Surrogate-model predictions

- R-3c Zr3O(0001) deposited on Fm-3m Co2MnAl(100): ML-r²SCAN+rVV10 separation work 4.4 J/m²
- Pm-3m ZrRu(111) deposited on Fm-3m Pd(111): ML-r²SCAN+rVV10 separation work 4.4 J/m²
- R-3 ZnTiO3(10-14) deposited on Pnma Sr3GeO(100): ML-r²SCAN+rVV10 separation work 1.4 J/m²
- P63/mmc Nd(0001) deposited on I4/mcm Ta2Si(101): ML-r²SCAN+rVV10 separation work 2.9 J/m²
- F-43m BeSe(100) on P4/nmm CaHCl(001): ML-r²SCAN+rVV10 separation work 0.5 J/m²
- film of Re(0001) on TaC(110): ML-r²SCAN+rVV10 (remark: this method has passed no lab check, and failed one on pairs that react) ideal work of separation (W_sep) 5.6 J/m²
- I4/mmm In(110) deposited on I4/mcm Zr2Ni(211): ML-r²SCAN+rVV10 separation work 2.6 J/m²
- W(110) on SnO2(110) (rutile structure): ML-r²SCAN+rVV10 (remark: this method failed a lab check: a work of adhesion's change between two substrates) ideal work of separation (W_sep) 2.5 J/m²
- Pnma ZrPtGe(100) deposited on Fm-3m Ir(100): ML-r²SCAN+rVV10 separation work 5.6 J/m²
- Cmcm CrB(010) deposited on Fm-3m Cu(100): ML-r²SCAN+rVV10 separation work 3.6 J/m²
- P-421c Pd4S(100) on Fm-3m NaCl(110): ML-r²SCAN+rVV10 (remark: this method failed a lab check: work of separation) separation work 0.8 J/m²
- R-3m B(10-11) on P-3m1 CaMg2As2(0001): ML-r²SCAN+rVV10 separation work 1.6 J/m²
- F-43m NiMnSb(111) deposited on Im-3m W(110): ML-r²SCAN+rVV10 separation work 4 J/m²
- Pbcn AlTaO4(010) on F-43m ScAuSn(100): ML-r²SCAN+rVV10 separation work 1.7 J/m²
- R-3c Ni3C(01-12) deposited on Fm-3m SnTe(111): ML-r²SCAN+rVV10 (remark: this method failed a lab check: work of separation) separation work 2.2 J/m²
- P-4m2 HgCdTe2(100) [zincblende (110)] deposited on F-43m BeS(100): ML-r²SCAN+rVV10 separation work 0.5 J/m²
- P63/mcm Ta5N6(0001) deposited on Pm-3m VIr3(111): ML-r²SCAN+rVV10 separation work 3.3 J/m²
- Pm-3m NiAl(110) deposited on I4/mcm Co2B(110): ML-r²SCAN+rVV10 separation work 4.1 J/m²
- I4/mmm Sr3Ti2O7(001) deposited on Pnma CaZrO3(010): ML-r²SCAN+rVV10 separation work 2.6 J/m²
- P4/mmm CoPt(101) deposited on I41md NbAs(103): ML-r²SCAN+rVV10 separation work 2.7 J/m²
- Pm-3m TiIr3(100) deposited on P63/mmc V2AlC(0001): ML-r²SCAN+rVV10 separation work 6.2 J/m²
- Pmmn Cu3Sn(100) deposited on P63/mmc Ti2GaC(0001): ML-r²SCAN+rVV10 separation work 3.7 J/m²
- Fm-3m DyH2(111) deposited on I41/amd ScPO4(110): ML-r²SCAN+rVV10 (remark: this method failed a lab check: work of separation) separation work 1.2 J/m²
- Fm-3m LaTe(100) deposited on P4mm PbTiO3(100): ML-r²SCAN+rVV10 (remark: this method failed a lab check: work of separation) separation work 1.4 J/m²